# Machine-learning estimates (not calculations)

ML-r2SCAN run on TaNb2Ti [P4/mmm] finished: √⟨v_F²⟩ = 4.30 ×10⁵ m/s
ML-r2SCAN run on YCoB [Pnma] finished: √⟨v_F²⟩ = 2.52 ×10⁵ m/s
ML-r2SCAN run on orthorhombic intermetallic Mg₅AuGa₂ [Pbam, orthorhombic] finished: √⟨v_F²⟩ = 8.6 ×10⁵ m/s
ML-r2SCAN run on monoclinic intermetallic Y₃Pd₂Cd₄ [C2/m, monoclinic] finished: √⟨v_F²⟩ = 4.65 ×10⁵ m/s
ML-r2SCAN run on La3Ni2Si4 [C2/m] finished: √⟨v_F²⟩ = 3.17 ×10⁵ m/s
ML-r2SCAN run on Sr2MgCo4Ga3 [P-4m2] finished: √⟨v_F²⟩ = 2.78 ×10⁵ m/s
ML-r2SCAN run on orthorhombic ZnTaCrSe₄ (zinc tantalum chromium selenide) [Imma, orthorhombic] finished: √⟨v_F²⟩ = 3.31 ×10⁵ m/s
ML-r²SCAN+rVV10 run on monoclinic BaLa₄Se₅ (barium lanthanum selenide) [C2/m, monoclinic] finished: √⟨v_F²⟩ = 5.50 ×10⁵ m/s
ML-r2SCAN run on Al2Ag4Ge6Au15 [P63/m] finished: √⟨v_F²⟩ = 6.60 ×10⁵ m/s
ML-r2SCAN run on orthorhombic intermetallic Pd₆AuGa₂ [Fmmm, orthorhombic] finished: √⟨v_F²⟩ = 7.9 ×10⁵ m/s
ML-r2SCAN run on hexagonal Ti₅Mn₁₂BP₁₂ [P6/mmm, hexagonal] finished: √⟨v_F²⟩ = 1.88 ×10⁵ m/s
ML-r2SCAN run on orthorhombic intermetallic U₃Au₄In₄ [Immm, orthorhombic] finished: √⟨v_F²⟩ = 2.73 ×10⁵ m/s